PbW₆O₁₂ (R-3), temperature: 300; ML-DFT-r2SCAN; average lattice thermal conductivity κL at room temperature without isotope scattering (Boltzmann transport equation, r2SCAN) 3.5 W/m·K
La₂Rh₅B₄ (Fmmm); ML-DFT-r2SCAN; electron-phonon resistivity at 300 K 44.4 micro-ohm cm
α-aluminum orthoarsenate (01-12), from the bulk band edges; ML-DFT-r2SCAN; E_vac − E_VBM 8.56 eV
LaYTeO6 (P-31c), neutral Te vacancy, Te-rich; ML-DFT-r2SCAN; E_form 10.78 eV
Ca₃Si₂O₆(OH)₂·2H₂O (Cc); ML-DFT-r2SCAN; rigidity modulus 39.8 GPa
Ba2BeBSbO7 (P-3c1); ML-r²SCANh; high-frequency relative permittivity 3.32
gallium monotelluride (GaTe) (R3m), Hᵢ defect; an ML model of the study of a defect (r²SCAN+rVV10, against HSE06's band edges) (remark: further charges may be stable); mid-gap defect formation energy in the most favourable chemical-potential limit 1.46 eV
Ag(111)/ML SnSe contact; ML-r²SCAN+rVV10; work per unit area to rigidly separate the interface 0.88 J/m^2